Estimates, from a fitted model

Columns: ML-estimated bandgap [eV]; ML-estimated formation enthalpy per atom [eV/atom]; ML-estimated ε_0; ML-estimated thermal conductivity κ [W/(m K)]; ML-estimated polycrystalline bulk modulus [GPa]
CaY₂Ge₄O₁₂ 5.28 -2.72 10.1 2.90 120
Zn0.3C0.7Sb2O6 3.53 -1.56 13.0 2.50 64
KFeBr₄ 2.16 -1.16 6.7 1.16 12
CaMoCl2 2.05 -1.65 8.8 3.08 44
Ba₁₆Al₂Se₇S₁₂ 3.07 -2.27 11.2 1.08 44
Br₃Co(PrAs)₆ (P3̄1m) 0.61 -1.60 18.0 1.11 57
LiCdSb 0.62 -0.44 18.9 3.12 41
GaS₀.₉Te₀.₁ 2.40 -0.97 9.6 4.72 38
Si₀.₉₉Ge₀.₀₁ 1.11 -0.07 11.6 64 90
C6Br4O 2.23 0.04 3.99 1.95 10
Nb₂K₂.₈₅Na₀.₁₅AgSe₁₂ 1.45 -0.75 10.6 0.75 21
PtO1.809Te0.201Li0.02 1.32 -0.65 12.9 7.4 180
AgAsS 1.08 -0.11 13.0 0.74 50
GaAs₀.₈₈N₀.₁₂ (F4̄3m) 1.08 -0.37 13.6 8.3 80
PAuS (Pca2₁) 1.28 -0.17 13.1 2.84 43
FeV₂O₆ 1.37 -2.21 17.1 3.78 78
KTi₁.₈Ge₀.₂F₇ 4.68 -3.50 8.3 1.60 48
Be0.98Ba0.02Te 2.83 -0.51 8.2 30.2 64
La₀.₃Y₀.₇ScO₃ 5.87 -3.93 24.4 2.81 170
Hg₂.₉₅Cd₀.₀₅Te₂IBr 2.11 -0.36 15.7 0.271 21
Cs2KPS4 (P-1) 3.55 -1.24 7.3 0.65 16
KGdS₁.₉₅Te₀.₀₅ 3.57 -2.12 11.6 2.40 44
BaPrTlS3 2.43 -1.88 19.3 0.83 40
In₂SbP 0.58 -0.23 15.2 7.1 58